Machine-learning estimates, not calculations

{"compound": "hexagonal GaN", "system": "complex of an I_N substitution and a V_N vacancy", "method": "estimated HSE06", "remark": "shallow levels aren't counted", "energy of the +3/+2 transition below the conduction band bottom [eV]": 1.26}
{"compound": "rutile GeO2", "space_group": "P42/mnm", "system": "carbon at a germanium site beside boron substituting for germanium", "method": "ML-estimated HSE06", "complex binding energy, B_Ge(0) + C_Ge(0) → B_Ge–C_Ge(0) [eV]": 0.81}
{"compound": "wurtzite BeO", "system": "first-neighbour pair formed by the O monovacancy and an extra N atom between lattice sites", "method": "ML-predicted HSE06", "energy released by the reaction v_O(+2) + N_i(+1) → v_O–N_i(+3) [eV]": -0.2}
{"compound": "hexagonal La2O3", "space_group": "P-3m1", "system": "C at a site normally held by La and the Fe interstitial on neighbouring sites", "method": "surrogate HSE06", "equilibrium binding energy at mid-gap [eV]": 1.05}
{"compound": "2H-WSe2", "system": "Cl on Se's site next to Li on W's site", "method": "estimated HSE06", "binding energy (positive if they attract) (Cl_Se(+1) + Li_W(-3) → Cl_Se–Li_W(-2)) [eV]": 2.16}
{"compound": "α-quartz SiO2", "space_group": "P3221", "system": "Cr_i-Cr_i pair", "method": "estimated HSE06", "remark": "shallow levels aren't counted", "ε(0/-1) referenced to the valence band edge [eV]": 7.31}
{"compound": "corundum (Al2O3)", "system": "C at an interstitial site and substitutional Sn on the Al site side by side", "method": "ML-predicted HSE06", "binding energy (positive if they attract) (Sn_Al(+1) + C_i(-1) → Sn_Al–C_i(0)) [eV]": 1.29}
{"compound": "orthorhombic Si2N2O", "system": "nearest-neighbor pair of Na replacing a Si atom and N in place of one O atom", "method": "ML-estimated HSE06", "binding energy (positive if they attract) (Fermi level at the conduction band's bottom) [eV]": -2.04}
{"compound": "zincite (ZnO)", "system": "C_O-Cu_Zn complex", "method": "ML-estimated HSE06", "remark": "shallow levels aren't counted", "transition level for +1/0 relative to the VBM [eV]": 1.19}
{"compound": "4H-SiC", "system": "complex of S at a C site and substitutional Zn on the Si sublattice", "method": "ML-estimated HSE06", "binding energy associated with S_C(+2) + Zn_Si(-2) → S_C–Zn_Si(0) [eV]": 2.76}
{"compound": "monoclinic HfO2", "space_group": "P21/c", "system": "complex of C replacing a Hf atom and interstitial Be", "method": "estimated HSE06", "remark": "shallow levels aren't counted", "-2/-3 level below the conduction band minimum [eV]": 0.5}
{"compound": "monoclinic ZrO2", "system": "N on O's site next to W on Zr's site", "method": "ML-estimated HSE06", "binding energy (positive if they attract) (N_O(-1) + W_Zr(0) → N_O–W_Zr(-1)) [eV]": 0.2}
{"compound": "diamond cubic Si", "space_group": "Fd-3m", "system": "extra, interstitial Cu atom next to a N_i interstitial", "method": "ML-HSE06", "binding energy (positive if they attract) (Cu_i(+1) + N_i(0) → Cu_i–N_i(+1)) [eV]": 0.76}
{"compound": "zinc-blende CdTe", "space_group": "F-43m", "system": "Br_Te-In_Cd complex", "method": "ML-predicted HSE06", "binding energy evaluated at the valence band's top [eV]": -0.28}
{"compound": "HfZrO4", "system": "As interstitial with charge +1, ordered ferroelectric", "method": "ML-predicted HSE06", "diffusion barrier [eV]": 1.22}
{"compound": "2H-AlN", "system": "As on Al's site next to Y on Al's site", "method": "ML-predicted HSE06", "binding energy, neutral complex from neutral partners [eV]": 0.34}